Estimates for ideal, clean interfaces

ML-predicted r2SCAN+rVV10 run on Bi₄Te₃(101̄4) with a Cu₃Al(100) overlayer (remark: this method failed a lab check: work of separation) finished: work of separation = 1.3 J/m²
ML-predicted r2SCAN+rVV10 run on Sr₂NI(101̄4) with a ZrGe₂(001) overlayer (remark: this method failed a lab check: work of separation) finished: work of separation = 0.9 J/m²
ML-predicted r2SCAN+rVV10 run on cubic CdS(110) with a PrOBr(001) overlayer finished: work of separation = 0.3 J/m²
ML-predicted r2SCAN+rVV10 run on TlErS₂(0001) with an InGaO₃(0001) overlayer finished: work of separation = 0.3 J/m²
ML-predicted r2SCAN+rVV10 run on Li(110) with a TaMoN(001) overlayer finished: work of separation = 1.6 J/m²
ML-predicted r2SCAN+rVV10 run on TiC(100) with a LaMg(100) overlayer finished: work of separation = 2.1 J/m²
ML-predicted r2SCAN+rVV10 run on LaZn₅(112̄1) with a PtSb(101̄0) overlayer finished: work of separation = 1.7 J/m²
ML-predicted r2SCAN+rVV10 run on PbSe(110) with a FeNi₃(110) overlayer (remark: this method failed a lab check: work of separation) finished: work of separation = 1.8 J/m²
ML-predicted r2SCAN+rVV10 run on Fm-3m ThN(111) on Pbcn FeAl3Si2(100) finished: work of separation = 2.8 J/m²
ML-predicted r2SCAN+rVV10 run on CuPd(110) on NaTaO3(010) (orthorhombic perovskite structure) (remark: this method failed a lab check: a work of adhesion's change between two substrates) finished: work of separation = 0.7 J/m²
ML-predicted r2SCAN+rVV10 run on Cr₂O₃(0001) with a CuAl₂(110) overlayer (remark: this method failed a lab check: work of separation) finished: work of separation = 3.1 J/m²
ML-predicted r2SCAN+rVV10 run on Ni(001) on ZrSiO4(101) (zircon structure) (remark: this method failed a lab check: a work of adhesion's change between two substrates) finished: work of separation = 1.5 J/m²
ML-predicted r2SCAN+rVV10 run on CoAl(110) on Ta2Si(101) (CuAl2 structure) (remark: this method has passed no lab check, and failed one on pairs that react) finished: work of separation = 3.9 J/m²
ML-predicted r2SCAN+rVV10 run on Al₅C₃N(0001) with a RuSb₂(010) overlayer finished: work of separation = 0.7 J/m²
ML-predicted r2SCAN+rVV10 run on Ca₂SnO₄(010) with a LaCu₂(101̄0) overlayer (remark: this method failed a lab check: work of separation) finished: work of separation = 3 J/m²
ML-predicted r2SCAN+rVV10 run on RbAlF₄(100) with a TmTl(111) overlayer (remark: this method failed a lab check: work of separation) finished: work of separation = 0.9 J/m²